Estimated by a model fitted to DFT

ML-estimated r2SCAN+rVV10 gives Pnma SrCaSn(100) on P63mc BeO(0001)B an ideal work of separation of 1.45 J/m2.
ML-estimated r2SCAN+rVV10 predicts that tetragonal gold(I) iodide (001) with a tetragonal tungsten monoboride (112) overlayer (remark: this method failed a lab check: work of separation) has an ideal work of separation of 0.72 J/m2.
ML-estimated r2SCAN+rVV10 gives Cmcm YSi(111) on P-6m2 MoC(10-10) an ideal work of separation of 3.16 J/m2.
ML-estimated r2SCAN+rVV10 gives the nickel(111)/N-terminated tungsten carbide-structured tantalum nitride (10−12) interface (remark: this method has passed no lab check, and failed one on pairs that react) an ideal work of separation of 2.88 J/m2.
ML-estimated r2SCAN+rVV10 gives cubic Nb3Pt(110) with an orthorhombic ditungsten carbide (010) overlayer an ideal work of separation of 5.42 J/m2.
ML-estimated r2SCAN+rVV10 gives orthorhombic dicalcium stannide (001) with a rhombohedral titanium(III) oxide (01-12) overlayer (remark: this method failed a lab check: work of separation) an ideal work of separation of 1.35 J/m2.
ML-estimated r2SCAN+rVV10 predicts that cubic LuRh2(111) with a cubic tantalum(110) overlayer has an ideal work of separation of 5.24 J/m2.
ML-estimated r2SCAN+rVV10 gives F-43m ScPtSb(110) on Pmc21 ScAlN2(100) [wurtzite (11-20)] an ideal work of separation of 1.68 J/m2.
ML-estimated r2SCAN+rVV10 gives Tl(0001) on Hf-ended SrHfO3(010) (orthorhombic perovskite structure) (remark: this method failed a lab check: a work of adhesion's change between two substrates) an ideal work of separation of 0.63 J/m2.
ML-estimated r2SCAN+rVV10 gives cubic praseodymium nitride (100) with a rhombohedral diyttrium carbide (0001) overlayer (remark: this method failed a lab check: work of separation) an ideal work of separation of 1.37 J/m2.
ML-estimated r2SCAN+rVV10 predicts that Pm-3n V3Sb(110) on Pm-3m YB6(110) has an ideal work of separation of 5.51 J/m2.
ML-estimated r2SCAN+rVV10 gives orthorhombic yttrium orthoaluminate (100) with a cubic silver(100) overlayer (remark: this method failed a lab check: work of separation) an ideal work of separation of 0.97 J/m2.
ML-estimated r2SCAN+rVV10 gives P63/mcm Zr5Al3C(10-11) on Pm-3m SrMg(110) an ideal work of separation of 1.81 J/m2.
ML-estimated r2SCAN+rVV10 gives cubic thallium bromide (110) with a monoclinic gallium oxide (100) overlayer an ideal work of separation of 0.56 J/m2.
ML-estimated r2SCAN+rVV10 gives Pbam Bi2Al4O9(010) on P-3m1 SrMg2Sb2(10-11) an ideal work of separation of 0.63 J/m2.
ML-estimated r2SCAN+rVV10 gives C2/m TaTe2(20-1) on Fd-3m LaPt2(111) an ideal work of separation of 1.62 J/m2.
ML-estimated r2SCAN+rVV10 gives cubic cesium bromide (110) with an orthorhombic Ag3Sn(100) overlayer (remark: this method failed a lab check: work of separation) an ideal work of separation of 0.35 J/m2.
ML-estimated r2SCAN+rVV10 predicts that rhombohedral ferric oxide (0001) with a trigonal Sb2Te(0001) overlayer (remark: this method failed a lab check: work of separation) has an ideal work of separation of 0.68 J/m2.
ML-estimated r2SCAN+rVV10 predicts that rhombohedral germanium telluride (11-20) with a cubic chromium(100) overlayer (remark: this method failed a lab check: work of separation) has an ideal work of separation of 2.1 J/m2.
ML-estimated r2SCAN+rVV10 predicts that P21/m Nb2Se3(10-1) on Pm-3m CsCl(110) (remark: this method failed a lab check: work of separation) has an ideal work of separation of 0.38 J/m2.
ML-estimated r2SCAN+rVV10 gives tetragonal Ba2ZnN2(001) with an orthorhombic chromium monoboride (010) overlayer (remark: this method failed a lab check: work of separation) an ideal work of separation of 2.4 J/m2.
ML-estimated r2SCAN+rVV10 gives hexagonal AlTi4N3(0001) with a cubic ThGe(100) overlayer an ideal work of separation of 3.1 J/m2.
ML-estimated r2SCAN+rVV10 predicts that rhombohedral boron subphosphide (10-11) with a cubic zinc gallate (110) overlayer has an ideal work of separation of 2.23 J/m2.
ML-estimated r2SCAN+rVV10 gives tantalum nitride (11-20) [P-6m2] with an orthorhombic Ru4Si3(001) overlayer an ideal work of separation of 3.65 J/m2.
ML-estimated r2SCAN+rVV10 gives Pnma Cr3C(001) on P21/m TiS3(001) (remark: this method failed a lab check: work of separation) an ideal work of separation of 4.74 J/m2.
ML-estimated r2SCAN+rVV10 predicts that orthorhombic strontium stannate (001) with a cubic BaNbO3(110) overlayer (remark: this method failed a lab check: work of separation) has an ideal work of separation of 3.29 J/m2.
ML-estimated r2SCAN+rVV10 gives tetragonal magnesium germanium phosphide (100) with an orthorhombic indium monosulfide (101) overlayer an ideal work of separation of 0.92 J/m2.
ML-estimated r2SCAN+rVV10 predicts that tetragonal zirconia(101) with a rhombohedral Ca2Pt3O8(0001) overlayer has an ideal work of separation of 0.6 J/m2.
ML-estimated r2SCAN+rVV10 gives orthorhombic RbO(011) with a monoclinic strontium metaniobate (011) overlayer an ideal work of separation of 0.74 J/m2.
ML-estimated r2SCAN+rVV10 predicts that P-3m1 Ho2O2Se(01-11) on R-3m GeSb2Te4(0001) has an ideal work of separation of 0.28 J/m2.
ML-estimated r2SCAN+rVV10 gives tetragonal calcium molybdate (001) with a titanium dioxide (112) [I4_1/amd] overlayer an ideal work of separation of 1.61 J/m2.
ML-estimated r2SCAN+rVV10 gives hexagonal SrAs(10-10) with a cubic neodymium monoselenide (100) overlayer (remark: this method failed a lab check: work of separation) an ideal work of separation of 0.99 J/m2.